- Zr4Sc3CsN8(01-14) [P3m1]: ML-PBEsol work function Φ 2.17 eV
- La5Ge3(11-23) [P63/mcm]: ML-r2SCAN work function Φ 2.86 eV
- Hf5N4 [P-3m1], (01-12) surface: ML-r2SCAN work function Φ 2.76 eV
- Ta3Li2C5(001) [C2/m]: ML-r2SCAN work function Φ 3.16 eV
- InSc28As24Se8(0001) [P-3m1]: ML-r2SCAN+rVV10 work function Φ 5.37 eV
- NaB2Ga(210) [P4/mmm]: ML-r2SCAN+rVV10 work function Φ 3.28 eV
- AuMn [Cmcm], (010) surface: ML-r2SCAN work function Φ 4.61 eV
- Fe2Co13 [C2/m], (010) surface: ML-r2SCAN work function Φ 4.86 eV
- InTi4C2Sb(10-10) [P-6m2]: ML-r2SCAN work function Φ 4.02 eV
- PtPd2Zn4ScCe(11-26) [R-3m]: ML-r2SCAN work function Φ 3.66 eV
- ZnAuSb(100) [F-43m]: ML-r2SCAN work function Φ 4.56 eV
- Tm2SbS [Pnma], (111) surface: ML-r2SCAN+rVV10 work function Φ 3.26 eV